{"formula": "Co3(AsO4)2", "sg": "I-4", "xc": "ML-r2SCAN+U", "hole effective mass [m_0]": 9.1}